Surrogate-model predictions

[ML-r2SCAN+rVV10] cesium tellurium bromide (100) deposited on orthorhombic perovskite barium titanate (100): interface separation energy = 0.2 J/m2
[ML-r2SCAN+rVV10] R-3m NaInSe2(10-14) on Pnma P2O5(100): interface separation energy = 0.3 J/m2
[ML-r2SCAN+rVV10] Pm-3m NiAl(110) on Cmcm YGe(001): interface separation energy = 2.1 J/m2
[ML-r2SCAN+rVV10] niobium(100) deposited on silicon(100) (remark: this method failed a lab check: work of separation): interface separation energy = 4.3 J/m2
[ML-r2SCAN+rVV10] Y(0001) on AlF3(01−12) (rhombohedral trifluoride structure) (remark: this method failed a lab check: a work of adhesion's change between two substrates): work of interfacial separation per unit area = 1.2 J/m2
[ML-r2SCAN+rVV10] P63/mcm Hf5Ge3(10-10) on F-43m SiGe(110) (remark: this method failed a lab check: work of separation): interface separation energy = 3.3 J/m2
[ML-r2SCAN+rVV10] aluminum(111) deposited on calcium carbonate (0001) (remark: this method failed a lab check: work of separation): interface separation energy = 0.5 J/m2
[ML-r2SCAN+rVV10] P6/mmm NbAu2(10-10) on Pm-3m HfIr3(100): interface separation energy = 6.5 J/m2
[ML-r2SCAN+rVV10] Fd-3m LaNi2(100) on P3121 GeO2(01-11) (remark: this method failed a lab check: work of separation): interface separation energy = 3.6 J/m2
[ML-r2SCAN+rVV10] Hf3AlN(001) deposited on strontium zinc oxide (100) (remark: this method failed a lab check: work of separation): interface separation energy = 2.6 J/m2
[ML-r2SCAN+rVV10] titanium aluminum carbide 312 (0001) deposited on iron monoboride (001): interface separation energy = 4.9 J/m2
[ML-r2SCAN+rVV10] cubic carbon(100) deposited on GeAsSe(001): interface separation energy = 0.6 J/m2
[ML-r2SCAN+rVV10] zinc chromite (111) deposited on zinc gallate (111): interface separation energy = 2.1 J/m2
[ML-r2SCAN+rVV10] neodymium monotelluride (100) deposited on magnesium chloride (0001) (remark: this method failed a lab check: work of separation): interface separation energy = 0.2 J/m2
[ML-r2SCAN+rVV10] yttrium diboride (10-11) deposited on osmium diantimonide (101) (remark: this method failed a lab check: work of separation): interface separation energy = 2.5 J/m2
[ML-r2SCAN+rVV10] AuSn(0001) deposited on tungsten trioxide (001) (remark: this method failed a lab check: work of separation): interface separation energy = 0.6 J/m2
[ML-r2SCAN+rVV10] copper(111) on MgB-terminated magnesium diboride (10−14) (remark: this method has passed no lab check, and failed one on pairs that react): work of interfacial separation per unit area = 2.6 J/m2
[ML-r2SCAN+rVV10] V3Ge(110) deposited on CoPt(001): interface separation energy = 5.6 J/m2
[ML-r2SCAN+rVV10] cobalt aluminide (110) deposited on Ge2As2Te5(0001) (remark: this method failed a lab check: work of separation): interface separation energy = 1.4 J/m2
[ML-r2SCAN+rVV10] I4/mmm VNi3(112) on Pm-3m TiRu(111): interface separation energy = 4.5 J/m2
[ML-r2SCAN+rVV10] I-42d ZnSiAs2(100) on I-42m Cu2CdSnS4(001): interface separation energy = 0.4 J/m2
[ML-r2SCAN+rVV10] chromium(110) on Mo-terminated trimolybdenum silicide (001) (remark: this method has passed no lab check, and failed one on pairs that react): work of interfacial separation per unit area = 4 J/m2
[ML-r2SCAN+rVV10] Pmc21 ScAlN2(110) [wurtzite (10-10)] on Fm-3m AgBr(100): interface separation energy = 1.1 J/m2
[ML-r2SCAN+rVV10] zinc indium telluride (100) deposited on magnesium germanium arsenide (001): interface separation energy = 1.1 J/m2